ML-r2SCAN+rVV10 gives Nb$_4$Pt$_4$Ti$_3$Ga (space group Pmm2) a shear modulus of 87 GPa.
ML-HSE gives a chlorine-for-oxygen substitution in Sr$_4$Cu$_2$O$_7$ (space group P2$_1$/c) (remark: further charges may be stable) a transition level above valence band (+1/0) of 1.1 eV.